Estimated by a model fitted to DFT

Within ML-estimated HSE06, a complex of an interstitial Li atom and an interstitial F atom in alpha-quartz SiO₂ in P3₂21 is found to have a binding energy (positive if they attract) (F_i(-1) + Li_i(+1) → F_i–Li_i(0)) of 1.49 eV. Be on Si's site next to interstitial N in 4H-SiC in P63mc was studied in ML-estimated HSE06, where its binding energy (positive if they attract) (Fermi level at mid-gap) equals 1.96 eV. Within ML-predicted HSE06, a complex of a substitutional Y impurity at the Mg site and a substitutional Ga impurity at the Mg site in MgO in Fm3̄m (remark: shallow levels aren't counted) is found to have a transition level above valence band (+2/0) of 5.13 eV. A complex of a substitutional Sb impurity at the Al site and a substitutional Mn impurity at the Al site in wurtzite AlN in P6₃mc was studied in ML-predicted HSE06, where its binding energy (positive if they attract) (between neutral defects) equals 2.14 eV. A Mo-vacancy complex in c-Si was studied in ML-predicted HSE06, where its binding energy (positive if they attract) (Fermi level at mid-gap) equals 2.53 eV. C on O's site next to interstitial vanadium (V, which isn't a vacancy) in beta-Ga2O3 in C2/m was studied in ML-HSE06, where its binding energy (positive if they attract) (between neutral defects) equals 2.2 eV. A complex of a substitutional Te impurity at the S site and a substitutional Mg impurity at the Mo site in molybdenite (MoS₂) in P6₃/mmc was studied in surrogate HSE06, where its binding energy (positive if they attract) (Mg_Mo(-3) + Te_S(0) → Mg_Mo–Te_S(-3)) equals 0.24 eV. Cd migration by the interstitial mechanism in InGaAs2 in P-4m2 (ordered zinc-blende, charge +2) was studied in estimated r2SCAN, where its migration barrier equals 0.7 eV. Within estimated r2SCAN, Mnᵢ diffusion in zinc-blende ZnTe (triply positive) is found to have a migration barrier of 0.8 eV. Within ML-r2SCAN, Ca migration by the interstitial mechanism in BAs in F-43m (zinc-blende, charge +2) is found to have a migration barrier of 2.02 eV. A complex of an interstitial Ni atom and a substitutional Mo impurity at the Be site in wurtzite BeO in P6₃mc was studied in ML-estimated HSE06 (remark: shallow levels aren't counted), where its transition level above valence band (-2/-4) equals 9.05 eV. Within ML-predicted HSE06, a complex of a substitutional Cl impurity at the O site and a substitutional B impurity at the Ce site in cubic CeO₂ is found to have a binding energy (positive if they attract) (B_Ce(+1) + Cl_O(+1) → B_Ce–Cl_O(+2)) of 1.77 eV. Be on Zr's site next to N on O's site in HfZrO4 in Pc (an ordered alloy) was studied in surrogate HSE06, where its binding energy (positive if they attract) (between neutral defects) equals 3.26 eV. B on Ga's site next to interstitial Na in zinc-blende GaAs in F-43m was studied in estimated HSE06, where its binding energy (positive if they attract) (Fermi level at the valence band's top) equals -0.09 eV. A complex of an interstitial C atom and a substitutional F impurity at the O site in HfO₂ in Pca2₁ was studied in ML-HSE06 (remark: shallow levels aren't counted), where its transition level above valence band (-3/-5) equals 5.9 eV. K on Al's site next to Na on Al's site in zinc-blende AlAs in F-43m was studied in ML-predicted HSE06, where its binding energy (positive if they attract) (K_Al(0) + Na_Al(0) → K_Al–Na_Al(0)) equals 0.98 eV. Fe migration by the interstitial mechanism in LiTaO3 in R3c (rhombohedral, charge +1) was studied in surrogate r2SCAN, where its migration barrier equals 1.21 eV. Within estimated HSE06, a complex of an interstitial H atom and a Si vacancy in sinoite (Si₂N₂O) (remark: shallow levels aren't counted) is found to have a transition level above valence band (+1/0) of 1.51 eV. A complex of an interstitial Cr atom and a substitutional F impurity at the O site in bixbyite In₂O₃ was studied in ML-HSE06, where its binding energy (positive if they attract) (F_O(+1) + Cr_i(+3) → F_O–Cr_i(+4)) equals -1.07 eV. Within ML-predicted HSE06, Sc on Ga's site next to interstitial Ni in wurtzite GaN in P63mc is found to have a binding energy (positive if they attract) (Sc_Ga(0) + Ni_i(+1) → Sc_Ga–Ni_i(+1)) of 0.25 eV. Zn on Ti's site next to interstitial O in rutile TiO2 in P42/mnm was studied in ML-estimated HSE06 (remark: shallow levels aren't counted), where its transition level above valence band (-1/-2) equals 0.89 eV. A complex of an O vacancy and a substitutional Cd impurity at the Si site in zircon-type HfSiO₄ was studied in ML-HSE06 (remark: shallow levels aren't counted), where its transition level above valence band (0/-2) equals 4.43 eV. Within surrogate HSE06, Zr on Si's site next to interstitial Li in beta-Si3N4 in P63/m is found to have a binding energy (positive if they attract) (Fermi level at mid-gap) of 0.25 eV. A complex of a substitutional Sc impurity at the Zr site and a substitutional Mn impurity at the Zr site in baddeleyite (ZrO₂) was studied in surrogate HSE06, where its binding energy (positive if they attract) (Mn_Zr(+2) + Sc_Zr(0) → Mn_Zr–Sc_Zr(+2)) equals 0.27 eV.